Approximate values from a learned model for known or invented materials (not simulated directly)

At the ML-RPBE level, the (110) face of nickel iron nitride (Ni3Fe2N) [Cmmm] shows a DFT-RPBE adsorption energy E_ads of H of -0.49 eV. According to ML-DFT-r2SCAN, the (010) face of Mg-Rh compound Mg5Rh2 [Ibam] has an adsorption energy E_ads of F at the r2SCAN level of -2.34 eV. At the ML-RPBE level, the (110) surface of P5AuAl4 [P4/mmm] shows a DFT-RPBE adsorption energy E_ads of H of -0.18 eV. According to ML-RPBE, the (100) surface of TaPd6In5 [Cmmm] has a DFT-RPBE adsorption energy E_ads of S of -1.49 eV. At the ML-RPBE level, the (0001) face of Ni-In-Pd compound Ni2In2Pd [P-3m1] shows a DFT-RPBE adsorption energy E_ads of C of 3.24 eV. According to an ML model of the study of adsorption in HSE06+D4 (starting from r²SCAN+rVV10's structures), the (01-18) face of cobalt silicide (CoSi64) [R-3m] has a carbon adsorption energy E_ads at the HSE06-D4 level of 2.59 eV. At the ML-RPBE level, the (110) face of V-In compound V3In [Pm-3m] shows a DFT-RPBE adsorption energy E_ads of H of -0.86 eV. According to an ML model of the study of adsorption in HSE06+D4 (starting from r²SCAN's structures), the (0001) face of 6H-A Ba3NiSb2O9 has a hydrogen adsorption energy E_ads at the HSE06-D4 level of 0.10 eV.